Estimated by a model fitted to DFT

With ML-predicted r2SCAN+rVV10, we obtain for a film of CsCl-type NdZn(110) on tetragonal Ni₃P(100) a work of separation of 3.05 J/m².

With ML-predicted r2SCAN+rVV10, we obtain for a film of tetragonal CuAu(101) on CsCl-type NdHg(110) a work of separation of 2.3 J/m².

Calculations on a film of 4H-CdBr₂(0001) on tetragonal KInTe₂(110) with ML-predicted r2SCAN+rVV10 yield a work of separation of 0.19 J/m².

With ML-predicted r2SCAN+rVV10, we obtain for Pnma Cr3C(010) on Pnma NiSi(001) a work of separation of 5 J/m².

With ML-predicted r2SCAN+rVV10, we obtain for a film of hexagonal Zr(101̄1) on orthorhombic Cu₂SnTe₃(010) a work of separation of 2.39 J/m².

With ML-predicted r2SCAN+rVV10, we obtain for a film of cubic Mo₃Ga(111) on rhombohedral KDyS₂(0001) (remark: this method failed a lab check: work of separation) a work of separation of 0.5 J/m².

Calculations on a film of Be(0001) on scheelite-type PbWO₄(001) with ML-predicted r2SCAN+rVV10 (remark: this method failed a lab check: a work of adhesion's change between two substrates) yield a work of separation of 0.64 J/m².

Calculations on a film of B2 YAg(110) on orthorhombic BaPbO₃(001) with ML-predicted r2SCAN+rVV10 (remark: this method failed a lab check: work of separation) yield a work of separation of 4.78 J/m².

Calculations on a film of TiAl(101) on molybdenum disilicide-type WSi₂(101) with ML-predicted r2SCAN+rVV10 (remark: this method has passed no lab check, and failed one on pairs that react) yield a work of separation of 3.45 J/m².

With ML-predicted r2SCAN+rVV10, we obtain for a film of kagome CoSn(202̄1) on MAX-phase V₂GaC(0001) a work of separation of 4.08 J/m².

Calculations on a film of cubic Tl₂PtCl₆(111) on tetragonal LaOF(101) with ML-predicted r2SCAN+rVV10 yield a work of separation of 0.54 J/m².

Calculations on a film of orthorhombic ScAlN₂(010) [wurtzite (10-10)] on tetragonal Ca₄Sb₂O(001) with ML-predicted r2SCAN+rVV10 yield a work of separation of 1.03 J/m².

Calculations on a film of fluorite-type PrH₂(111) on orthorhombic Ca₃AsN(110) with ML-predicted r2SCAN+rVV10 (remark: this method failed a lab check: work of separation) yield a work of separation of 0.82 J/m².

Calculations on a film of cubic RbBr(110) on cubic CsF(110) with ML-predicted r2SCAN+rVV10 yield a work of separation of 0.3 J/m².

With ML-predicted r2SCAN+rVV10, we obtain for a film of tetragonal TiAlN₂(110) [rock salt (100)] on cubic PtAl(110) a work of separation of 1.94 J/m².

With ML-predicted r2SCAN+rVV10, we obtain for Pm-3m ScPt(110) on I-42d ZnSnAs2(110) (remark: this method failed a lab check: work of separation) a work of separation of 1.93 J/m².